Machine-learning estimates, not calculations

Compound, Space group, System, Method, Migration barrier [eV]
SiC, "P63mc, No. 186", "migration of the As_Si–Vac_Si pair, 4H, q = +2", ML-estimated r²SCAN, 6.21